Surrogate-model predictions

{"formula": "Sc2O3", "sg": "Ia-3", "case": "0 state of vacancy-assisted W on Sc sites (with V_Sc), bixbyite", "xc": "estimated r2SCAN", "migration barrier [eV]": 3.37}